According to ML-r²SCAN, GdFeNi4 (P2_1/m, #11) has an estimated band gap of 0.0 eV.